Approximate values from a learned model (not first-principles results)

When NH₄(H₃AsO₄)(H₂AsO₄) (No. 14) is calculated with ML-r2SCAN+rVV10, the predicted minimum direct band gap is 4.92 eV.
We ran ML-r2SCAN+rVV10 and r2SCAN on magnesium dibromide (No. 164) and found that its binding energy of the hole polaron is 136 meV.
We ran ML-r2SCAN meta-GGA on Ba₂MgGa₃Al₄ (No. 115) and found that its imaginary part of the interband dielectric function at 0.75 eV is 30.8.
When Ba₂HfSiS₆ (No. 225) is calculated with ML-r2SCAN meta-GGA, the elastic stiffness constant C12 is 52 GPa.